The following values are all machine-learning estimates of the named functional's results, rather than calculations or measurements. Some random noise has been added.

In the case of H at an interstitial site held at a vacancy with one Se on neighbouring lattice sites in diamond-cubic germanium, the attachment energy (one extra neutral interstitial joining a neutral cluster, positive if bound) from surrogate HSE06 is 1.9 eV.
Within the surrogate HSE06 approximation, the interstitial detachment energy (cost of moving the added interstitial far from the cluster, all species neutral) for the Ti interstitial bound to a vacancy decorated with two Zn on adjacent substitutional sites in germanium takes the value 2.22 eV.
For diamond-cubic Ge (Fd-3m) containing the Zn_i defect attached to the vacancy-centred Sn2V cluster, the surrogate HSE06 interstitial binding energy (relative to the existing neutral cluster and a distant neutral interstitial, positive if bound) is 3.44 eV.
Estimated pairing energy for neutral pair from neutral constituents (isolated defects minus complex) for a pair made of a Bi atom occupying a Si lattice site and interstitial H in zincblende Si₀.₅Ge₀.₅ (ordered alloy) (surrogate HSE06): 0.6 eV.
The surrogate HSE06 result for the binding energy for neutral pair from neutral constituents (positive if bound) of a complex of a substitutional vanadium impurity at the Ge site and a substitutional Sc impurity at the Ge site in zinc-blende SiGe (modeled as an ordered alloy) is 1.7 eV.
For the Li_i defect bound to a monovacancy with two C substituted in its first shell in diamond cubic Si (Fd-3m), the sequential binding energy (energy with which the preformed neutral cluster holds one further neutral interstitial) expected from surrogate HSE06 is 2.9 eV.
The surrogate HSE06 prediction for the pairing energy (positive means attraction) for neutral defects of Mg replacing Ge adjacent to vanadium replacing Ge in zincblende SiGe (an ordered alloy) is 1.42 eV.
Within surrogate HSE06, the association energy (positive if bound) for neutral defects for Ba on Si's site next to Ti on Si's site in diamond cubic Si (Fd-3m) comes to 2.5 eV.
The surrogate HSE06 interstitial-to-cluster binding energy for a complex of one vacancy and three Ga on adjoining lattice sites in diamond cubic Si with the Na interstitial attached (remark: all defects neutral) is 2.3 eV.
Using surrogate HSE06, we find that the interstitial detachment energy (cost of moving the added interstitial far from the cluster, all species neutral) for the complex formed when interstitial Hf joins a single Se2V defect in diamond-cubic Ge is about 2.78 eV.
For the stepwise interstitial binding energy for the complex formed when the Pd interstitial joins the vacancy-dopant cluster MgV in Si-I (remark: all defects neutral), the surrogate HSE06 value is 3.07 eV.
Surrogate HSE06 | Be on Ge's site next to Re on Ge's site in zinc-blende SiGe (F-43m, an ordered alloy) | pairing energy for neutral defects (energy cost of separating the pair) | -0.07 eV
Using surrogate HSE06, we find that the overall cluster binding energy (all species neutral, positive when more stable than the fully separated parts) for the vacancy-centred Ga3AlV cluster in α-Ge is about 1.93 eV.
